Within ML-r²SCAN, YTh₄Ag₂ in P4₂/mnm, No. 136 is found to have an ε′(633 nm) of -15.5.
Pt in an interstitial position (Ptᵢ) in Sr₂Sc₂O₅ in C2/m, No. 12 was studied in ML-r²SCAN, against HSE06's band edges, where its distance of the deepest charge transition level from the closer band edge equals 2.30 eV.
ZnIrGe₄ in I4/mcm, No. 140 was studied in ML-r²SCAN, where its cohesive energy of the solid equals 4.02 eV/atom.
Nb₆AlMo₆Pt₄ in P6₃22, No. 182 was studied in ML-r²SCAN, where its elastic constant C11 equals 403 GPa.
Within ML-r²SCAN+rVV10, β-Ta₂N(101̄0) on a cubic YZn(100) substrate is found to have a shortest interatomic distance across the interface of 2.30 angstrom.
Within ML-r²SCAN, LaSc₂In₅Pt₂ in P2₁/m, No. 11 is found to have an interband contribution to ε2 at 5 eV of 7.61.
Zn3GaB6PO12 in R3m was studied in ML-r²SCAN, where its electron effective mass mn* (density of states) equals 0.53 mₑ.
KVSe₃ in Pnma, No. 62 was studied in ML-r²SCAN+rVV10 shifted to the HSE06 gap, where its predicted absorption onset relative to the band gap equals 0.096 eV.
Within ML-r²SCAN+rVV10, Ba₄CrN in Cmcm, No. 63 is found to have a bulk resistivity × electron mean free path of 66 ×10⁻¹⁶ Ω m².
C5H5CuN6O in P21/c was studied in ML-r²SCAN, where its polaron mass for holes equals 6.1 mₑ.
SrSc₂HfO₆ in R3, No. 146 was studied in ML-r²SCAN, where its highest piezoelectric d constant for shear deformation equals 7.1 pC/N.
Na₃Dy₄Cu₂₄RuO₃₂ in Im3̄, No. 204 was studied in ML-r²SCAN+U (remark: 4f moments left out), where its magnetization M equals 0.020 μ_B/atom.
the hexagonal InGaO₃(0001)/cubic InAs(111)A heterojunction was studied in ML-r²SCAN+rVV10 with HSE06 band edges, where its conduction band step from InAs to InGaO₃ equals -0.09 eV.
AuAlSi2 in Pm-3n was studied in ML-r²SCAN, where its solar absorptivity of the opaque material equals 45.3 %.
RaYCuSe3 in Cmcm was studied in ML-r²SCAN, where its bandgap (r2SCAN, SOC not included) equals 1.31 eV.
Within ML-r²SCAN, LiFeTe2 in Pna21 (at 300 K) is found to have a κ-weighted median phonon relaxation time of 59 ps.
BeZnSi₂As₄ in I4̄, No. 82 was studied in ML-r²SCAN, where its maximum clamped-film piezoelectric constant e31,f equals 0.160 C/m².
HfNiCS in P3̄m1, No. 164 was studied in ML-r²SCAN, where its formation energy with SOC equals -0.78 eV/atom.
Within ML-r²SCAN, Na₄Li₆Mn₅Ge₅ in P6̄m2, No. 187 is found to have an interband contribution to ε2 at 0.75 eV of 10.9.
Within ML-r²SCAN+rVV10, amorphous Zn55In25Ga20 oxide (remark: a learned potential made the glass) is found to have an average bond length of 2.018 angstrom.
Within ML-r²SCAN, BaTiSeS2 in C2221 is found to have a solar absorptivity of the opaque material of 68.2 %.
Within ML-r²SCAN with spin–orbit coupling, Lu₂BeO₄ in I4/mmm, No. 139 is found to have a valence-band spin-splitting strength αv of 0.0000 eV Å.
Y₂GaGe₃ in Cm, No. 8 was studied in ML-r²SCAN, where its C_abs/V of a small sphere in water (700–1350 nm) equals 4.52 μm²/μm³.
Within ML-r²SCAN+rVV10 with HSE06 band edges, I41md NbAs(001) on I-43d Bi4Ge3O12(100) (remark: this method failed a lab check) is found to have a hole barrier height of 2.65 eV.
Ba₄Al₂HfTeO₁₂ in C2/m, No. 12 was studied in ML-r²SCAN, where its cohesive energy of the solid equals 5.84 eV/atom.
Within ML-r²SCAN, BaSrLaBiO₆ in P222, No. 16 is found to have a predicted V(∂Eg^dir/∂V) of -6.02 eV.
Within ML-r²SCAN, Mn4Fe8Ru2Si4Sc5 in Cmmm is found to have a Young's modulus of 180 GPa.
Within ML-r²SCAN, ThPtP in P-6m2 is found to have an interband contribution to ε2 at 2 eV of 13.0.
Within ML-r²SCAN, BaCuP in P-6m2 is found to have a reflectivity at 450 nm of 36.5 %.
Within ML-r²SCAN, WRh₃ in P6₃/mmc, No. 194 is found to have an elastic constant C11 of 538 GPa.
Fr₂SnI₆ in Fm3̄m, No. 225 was studied in ML-r²SCAN+rVV10, where its transverse wave speed cT equals 1.127 km/s.
Within ML-r²SCAN+U, Mg₃TeMo₂O₉ in C2, No. 5 is found to have a bulk modulus of 86 GPa.